Q: What does ML-DFT-r2SCAN give for melt-quenched amorphous SiTaScOxNy (Si:Ta:Sc = 45:38:17, O:N = 70:30) (remark: a learned potential made the glass)?
A: The estimated band gap (tail states included) is 2.7 eV.

Task: estimate the ML-DFT-HSE06 result for melt-quenched amorphous Si0.52Y0.25Ti0.23O1.875 (remark: a learned potential made the glass).
Answer: estimated band gap (tail states included) 4.6 eV

Q: What does ML-DFT-HSE06 give for melt-quenched amorphous Si0.73Al0.19Y0.08O1.865 (remark: a learned potential made the glass)?
A: The estimated band gap (tail states included) is 6.0 eV.

Task: estimate the ML-r2SCAN+D3 result for melt-quenched amorphous Al14Ga7Se74Te5 (remark: a learned potential made the glass).
Answer: estimated electronic gap not counting tail states 1.3 eV

Task: estimate the ML-DFT-HSE06 result for melt-quenched amorphous As19Ge28Se53 (remark: a learned potential made the glass).
Answer: estimated electronic gap not counting tail states 2.0 eV

Q: What does ML-DFT-HSE06 give for amorphous Si15Ga5Se63Te17 (remark: a learned potential made the glass)?
A: The estimated electronic gap not counting tail states is 2.0 eV.

Task: estimate the ML-DFT-r2SCAN result for melt-quenched amorphous SiScOxNy (Si:Sc = 88:12, O:N = 78:22) (remark: a learned potential made the glass).
Answer: estimated band gap (tail states included) 3.4 eV

Q: What does ML-DFT-HSE06 give for melt-quenched amorphous LaSiOxNy (La:Si = 83:17, O:N = 80:20) (remark: a learned potential made the glass)?
A: The estimated band gap (tail states included) is 3.7 eV.

Q: What does ML-DFT-r2SCAN give for melt-quenched amorphous Si0.62Sr0.27Ti0.07La0.04O1.71 (remark: a learned potential made the glass)?
A: The estimated band gap (tail states included) is 3.5 eV.

Task: estimate the ML-DFT-HSE06 result for melt-quenched amorphous Si0.43Ti0.2Sr0.21Sc0.16O1.71 (remark: a learned potential made the glass).
Answer: estimated band gap (tail states included) 4.8 eV

Q: What does ML-DFT-r2SCAN give for melt-quenched amorphous Si0.59Sc0.22Ta0.19O1.985 (remark: a learned potential made the glass)?
A: The estimated band gap (tail states included) is 4.1 eV.

Task: estimate the ML-r2SCAN+D3 result for melt-quenched amorphous Sb14Se51Si35 (remark: a learned potential made the glass).
Answer: estimated electronic gap not counting tail states 1.7 eV

Q: What does ML-DFT-HSE06 give for melt-quenched amorphous ScSiMgOxNy (Sc:Si:Mg = 55:38:7, O:N = 63:37) (remark: a learned potential made the glass)?
A: The estimated band gap (tail states included) is 4.0 eV.

Task: estimate the ML-DFT-HSE06 result for amorphous Ga94Sr6 oxide (remark: a learned potential made the glass).
Answer: estimated band gap (tail states included) 4.1 eV

Task: estimate the ML-r2SCAN+D3 result for melt-quenched amorphous S63Sb7Se18Si5Te7 (remark: a learned potential made the glass).
Answer: estimated electronic gap not counting tail states 1.6 eV

Q: What does ML-DFT-HSE06 give for amorphous La58Si37Ti5 oxynitride with 23% N (remark: a learned potential made the glass)?
A: The estimated band gap (tail states included) is 4.0 eV.